Surrogate-model predictions

Formula; Space group; Case; Method; Remark; Result
Ge; -; Zn_{Ge}-Kᵢ associate; surrogate HSE06; -; complex binding energy (> 0 is attractive) for Fermi level in the middle of the gap 0.71 eV
rutile (TiO₂); -; Mg_{Ti}-Nb_{Ti} associate; estimated HSE06; -; complex binding energy (> 0 is attractive) for (Mg_{Ti}–Nb_{Ti})′′ from Mg_{Ti}′′ + Nb_{Ti}× 0.05 eV
diamond cubic Si; Fd-3m; Se on Si's site next to interstitial vanadium (V, which isn't a vacancy); ML-predicted HSE06; -; complex binding energy (> 0 is attractive) for (Se_{Si}–vanadiumᵢ)× from Se_{Si}× + vanadiumᵢ× 1.23 eV
β-Si₃N₄; -; Re_{Si}-Y_{Si} associate; ML-HSE06; shallow levels aren't counted; transition level ε(2-/-) measured from the VBM 4.64 eV
hexagonal La₂O₃; -; O-site Br adjacent to interstitial vanadium; ML-predicted HSE06; -; complex binding energy (> 0 is attractive) for (Br_{O}–vanadiumᵢ)•••••• from Br_{O}• + vanadiumᵢ••••• -0.4 eV
ZnO; -; In_{Zn}-P_{O} associate; ML-HSE06; -; complex binding energy (> 0 is attractive) for (In_{Zn}–P_{O})•• from In_{Zn}• + P_{O}• -0.43 eV
monoclinic HfO₂; -; V_{O}-Crᵢ associate; ML-predicted HSE06; -; complex binding energy (> 0 is attractive) for (V_{O}–Crᵢ)′ from V_{O}× + Crᵢ′ 1.36 eV
alpha-quartz GeO₂; -; Al_{Ge}-Mg_{Ge} associate; ML-predicted HSE06; -; complex binding energy (> 0 is attractive) for (Al_{Ge}–Mg_{Ge})′′ from Al_{Ge}′ + Mg_{Ge}′ -0.17 eV
InP; -; Sr_{In}-Sr_{In} associate; ML-HSE06; -; complex binding energy (> 0 is attractive) for neutral pair from neutral constituents 0.59 eV
GaN; -; Li_{Ga}-Sr_{Ga} associate; surrogate HSE06; shallow levels aren't counted; transition level ε(0/+) measured down from the CBM 2.93 eV
α-quartz SiO₂; -; Cuᵢ-Cuᵢ associate; estimated HSE06; -; complex binding energy (> 0 is attractive) for (Cuᵢ–Cuᵢ)× from Cuᵢ′ + Cuᵢ• 2.58 eV
zircon (ZrSiO₄); -; F_{O}-Ti_{Zr} associate; surrogate HSE06; -; complex binding energy (> 0 is attractive) for (F_{O}–Ti_{Zr})× from F_{O}• + Ti_{Zr}′ 0.73 eV
TaN; P6̄m2, No. 187; vacancy-assisted diffusion of substitutional Fe on N sites, WC-type; estimated r2SCAN; -; migration barrier 4.81 eV
ZnTe; -; Sn_{Zn}-Zr_{Zn} associate; ML-estimated HSE06; shallow levels aren't counted; transition level ε(2+/4+) measured from the VBM 0.32 eV
AlLaO₃; R3̄c, No. 167; diffusion of interstitial Pd, rhombohedral, neutral charge state; estimated r2SCAN; -; migration barrier 1.06 eV
C; Fd3̄m, No. 227; Cuᵢ-Liᵢ associate; ML-predicted HSE06; shallow levels aren't counted; transition level ε(0/+) measured from the VBM 2.76 eV
4H-SiC; -; Au_{Si}-Si_{C} associate; estimated HSE06; -; complex binding energy (> 0 is attractive) for (Au_{Si}–Si_{C})× from Au_{Si}× + Si_{C}× 1.68 eV
MgO; Fm-3m; B on Mg's site next to Zn on Mg's site; ML-estimated HSE06; -; complex binding energy (> 0 is attractive) for (B_{Mg}–Zn_{Mg})•• from B_{Mg}• + Zn_{Mg}• 0.35 eV
zinc-blende CdTe; F-43m; B on Cd's site next to Be on Cd's site; estimated HSE06; -; complex binding energy (> 0 is attractive) for Fermi level at the conduction band minimum -0.01 eV
rutile SnO2; P42/mnm; Cd on Sn's site next to interstitial Li; surrogate HSE06; -; complex binding energy (> 0 is attractive) for Fermi level at the conduction band minimum 1.27 eV
TaLiO₃; R3c, No. 161; diffusion of interstitial Co, rhombohedral, neutral charge state; surrogate HSE06; -; migration barrier 0.82 eV
alpha-Al₂O₃; R3̄c, No. 167; Ba_{Al}-Mo_{Al} associate; ML-predicted HSE06; shallow levels aren't counted; transition level ε(2+/3+) measured from the VBM 0.25 eV
cubic CeO₂; -; Te_{O}-Clᵢ associate; ML-predicted HSE06; -; complex binding energy (> 0 is attractive) for (Te_{O}–Clᵢ)× from Te_{O}× + Clᵢ× 0.58 eV
ZrO₂; P4₂/nmc, No. 137; vacancy-assisted diffusion of substitutional Te on O sites, tetragonal, neutral charge state; ML-estimated r2SCAN; -; migration barrier 2.85 eV